Machine-learning estimates, not calculations

{"compound": "silicon", "system": "Te_Si–Li_i", "method": "surrogate hybrid DFT (HSE06)", "binding energy (positive if they attract) (Te_Si(0) + Li_i(+1) → Te_Si–Li_i(+1)) [eV]": 0.43}